Surrogate-model predictions

surrogate HSE06 predicts that the 1NN complex of Re occupying one B site with the B monovacancy in bulk hexagonal BN has an energy gain upon Re_B(+2) + v_B(-1) → Re_B–v_B(+1) of 3.79 eV.
ML-HSE06 predicts that P at a site normally held by N with C at a site normally held by N as its nearest neighbour in β-Si3N4 has a fixed-charge binding energy for C_N(-1) + P_N(-2) → C_N–P_N(-3) of -0.61 eV.
ML-predicted HSE06 predicts that a complex of a Ta_Ga substitution and substitutional Zr on the Ga sublattice in zinc-blende GaSb [F-43m] has a neutral complex dissociation energy of 0.1 eV.
surrogate HSE06 predicts that B on Al's site next to interstitial K in wurtzite AlN has a binding energy (positive if they attract) (B_Al(0) + K_i(+1) → B_Al–K_i(+1)) of 0.49 eV.
surrogate HSE06 predicts that La on Ge's site next to Sb on Ge's site in rutile GeO2 [P42/mnm] has a binding energy for E_F pinned at the valence band's top of -0.16 eV.
ML-estimated HSE06 predicts that Si on In's site next to interstitial Na in bixbyite In2O3 [Ia-3] has an equilibrium binding energy at the host's own trapped hole's level of 0.08 eV.
surrogate HSE06 gives substitutional P on the O site directly beside the V_O defect in bixbyite Y2O3 a binding energy for P_O(-1) + v_O(0) → P_O–v_O(-1) of 0.37 eV.
surrogate HSE06 gives the Ti-on-La substitution and Ba substituting for La side by side in A-type La2O3 a binding energy when E_F lies at mid-gap of 0.42 eV.
estimated HSE gives vanadium (V, which isn't a vacancy) on Ge's site next to interstitial Li in diamond-cubic Ge [Fd-3m] a binding energy Eb (isolated defects minus complex) for Fermi level in the middle of the gap of 0.53 eV.
ML-HSE06 gives the nearest-neighbour configuration of a vacant Si site and one N atom in place of a host O atom in low quartz (SiO2) an association energy for N_O(-1) + v_Si(-4) → N_O–v_Si(-5) of -2.43 eV.
ML-predicted HSE06 predicts that a complex of substitutional S on the N sublattice and Ta at a Ga site in wurtzite GaN has a stabilization energy of the pair in S_N(+1) + Ta_Ga(+1) → S_N–Ta_Ga(+2) of -0.5 eV.
ML-predicted HSE06 predicts that a nearest-neighbor pair of strontium substituting for hafnium and iron replacing a hafnium atom in monoclinic HfO2 has a binding energy at E_F = mid-gap of -0.13 eV.
surrogate HSE06 gives a Mg_Si substitution next to a C atom at an interstitial site in silicon a binding energy (attraction positive) for Mg_Si(0) + C_i(0) → Mg_Si–C_i(0) of 2.05 eV.
ML-HSE06 gives the W_Al substitutional defect as a nearest neighbour of Ge at a site normally held by Al in α-Al2O3 a binding energy with pair and constituents neutral of 0.97 eV.
ML-HSE06 gives the nearest-neighbour configuration of the N monovacancy and one Lu atom in place of a host Si atom in orthorhombic Si2N2O a binding energy of the pair in charge state +2 of 3.36 eV.
estimated HSE06 predicts that a Na_C substitution paired with a V_C vacancy in cubic diamond (C) has a binding energy for Na_C(-1) + v_C(-1) → Na_C–v_C(-2) of 8.34 eV.
ML-estimated HSE06 gives an extra N atom between lattice sites and Ga substituting for Si on neighbouring sites in 4H-SiC a pair binding energy at total charge +1 of 1.15 eV.
ML-HSE06 predicts that the nearest-neighbour configuration of one Si atom in place of a host Ga atom and the Hf-on-Ga substitution in monoclinic Ga2O3 has a binding energy of the complex formed via Hf_Ga(+1) + Si_Ga(+1) → Hf_Ga–Si_Ga(+2) of -0.28 eV.
ML-predicted HSE06 gives P on the O sublattice adjacent to the B-on-Mg substitution in MgO [Fm-3m] a defect-pair binding energy for B_Mg(+1) + P_O(+1) → B_Mg–P_O(+2) of 1.77 eV.
surrogate HSE06 gives O on S's site next to interstitial C in bulk 2H-MoS2 a binding energy (positive if they attract) (O_S(0) + C_i(+2) → O_S–C_i(+2)) of 0.93 eV.
ML-predicted HSE06 predicts that the Cu_Hf-La_Si complex in HfSiO4 [I41/amd] has a fixed-charge binding energy (q = -2) of 1.35 eV.
ML-estimated HSE06 predicts that Ga on O's site next to interstitial F in Hf0.5Zr0.5O2 in hafnia's polar orthorhombic form, with Hf and Zr in alternate (001) planes has an energy gain upon Ga_O(-2) + F_i(-1) → Ga_O–F_i(-3) of 0.36 eV.
ML-predicted HSE06 predicts that a complex of Be in place of one Zn atom and Cl on the Te site in zinc-blende ZnTe has a binding energy when E_F lies at the valence band's top of 0.15 eV.
estimated HSE06 gives La on Zr's site next to W on Zr's site in monoclinic ZrO2 [P21/c] a complex binding energy, La_Zr(-1) + W_Zr(-1) → La_Zr–W_Zr(-2) of 0.01 eV.